Machine-learning estimates, not calculations

compound  symmetry  system  method  remark  result
monoclinic HfO2  -  Zr substituting for Hf next to the Li_Hf substitutional defect  ML-HSE06  shallow levels aren't counted  -1/-3 level relative to the VBM 1.73 eV
Hf0.5Zr0.5O2 in hafnia's polar orthorhombic form, with Hf and Zr in alternate (001) planes  -  As at a site normally held by Hf next to a single H interstitial  estimated HSE06  shallow levels aren't counted  transition level above valence band (+2/0) 3.17 eV
alpha-Al2O3  R-3c  Mg_Al substitutional defect paired with the Li_Al substitutional defect at nearest-neighbour distance  ML-estimated HSE06  shallow levels aren't counted  ε(-1/-2) referenced to the valence band edge 1.71 eV
quartz (SiO2)  P3221  Sn on Si's site next to interstitial Be  surrogate HSE06  shallow levels aren't counted  location of ε(0/-1) above the valence band edge 7.22 eV
zinc-blende InP  -  nearest-neighbour configuration of an interstitial H atom and the Ga-on-In substitution  surrogate HSE06  shallow levels aren't counted  +1/-1 level, VBM-referenced 1.33 eV
4H-SiC  -  N interstitial in the first coordination shell of interstitial Mn  ML-estimated HSE06  shallow levels aren't counted  transition level above valence band (+1/0) 1.88 eV
alpha-GaN  -  F_i interstitial next to an O_i interstitial  ML-estimated HSE06  shallow levels aren't counted  transition level above valence band (-1/-3) 3.17 eV
bixbyite In2O3  -  extra, interstitial C atom next to interstitial H  estimated HSE06  shallow levels aren't counted  transition level above valence band (+3/+1) 1.82 eV
wurtzite AlN  -  single In atom replacing Al paired with H at an interstitial site at nearest-neighbour distance  ML-HSE06  shallow levels aren't counted  ε(+1/-1) above the valence band maximum 3.22 eV
GaSb-I  -  manganese replacing a gallium atom beside fluorine at an antimony site  estimated HSE06  shallow levels aren't counted  transition level above valence band (+1/0) 0.4 eV
wurtzite ZnO  -  N atom at an interstitial site next to a Zn interstitial  ML-estimated HSE06  shallow levels aren't counted  +2/+1 thermodynamic level (from VBM) 0.39 eV
rutile GeO2  -  nearest-neighbor pair of interstitial O and substitutional Ni on the Ge sublattice  ML-predicted HSE06  shallow levels aren't counted  thermodynamic +1/0 level above the valence band 0.8 eV
bixbyite Sc2O3  -  F on the O sublattice immediately neighbouring the P-on-O substitution  estimated HSE06  shallow levels aren't counted  (0/-2) level measured from the valence band maximum 5.44 eV
beta-Ga2O3  C2/m  Na interstitial beside a V_Ga vacancy  ML-HSE06  shallow levels aren't counted  transition level above valence band (-1/-2) 1.73 eV
rutile TiO2  -  1NN complex of a single Te atom replacing O with the Ta_Ti substitutional defect  ML-estimated HSE06  shallow levels aren't counted  ε(+5/+3) − E_V 0.99 eV
rock-salt MgO  -  Al_Mg-Nb_Mg complex  ML-predicted HSE06  shallow levels aren't counted  transition level above valence band (+1/0) 6.27 eV
monoclinic ZrO2  -  single In atom replacing Zr with Fe at an interstitial site as its nearest neighbour  surrogate HSE06  shallow levels aren't counted  -2/-3 level relative to the VBM 5.16 eV
silicon  -  nearest-neighbor pair of Au on the Si site and Au substituting for Si  estimated HSE06  shallow levels aren't counted  transition level for 0/-1 relative to the VBM 0.67 eV
bulk 2H-WSe2  -  Ca substituting for W next to the Sb-on-W substitution  ML-predicted HSE06  shallow levels aren't counted  transition level for -1/-2 relative to the VBM 0.85 eV
C  Fd-3m  complex of Be at a C site and substitutional Sb on the C sublattice  ML-HSE06  shallow levels aren't counted  +1/0 level relative to the VBM 2.75 eV
zinc-blende SiGe  F-43m  Al on Ge's site next to interstitial N, an ordered alloy  ML-predicted HSE06  shallow levels aren't counted  transition level for 0/-1 relative to the VBM 0.75 eV
HfSiO4  I41/amd  Ti on Hf's site next to interstitial Fe  estimated HSE06  shallow levels aren't counted  transition level above valence band (0/-1) 4.92 eV